## orthorhombic Mn3ReSiMo2Ir5 in Immm
ML-DFT (r2SCAN) results
estimated band gap: 0.0 eV

## tetragonal Ti-Ni-Bi compound TiNi2Bi in P4/mmm
ML-DFT (r2SCAN) results
estimated band gap: 0.0 eV

## tetragonal Hf-Ag-Ga compound Hf4AgGa in I422
ML-DFT (r2SCAN) results
estimated band gap: 0.0 eV

## In3Te4 in Cmmm
ML-DFT (PBEsol) results
estimated band gap: 0.0 eV